1. MnTiSi₄O₁₀ in C2/c: ML-r²SCAN+U shear modulus 47 GPa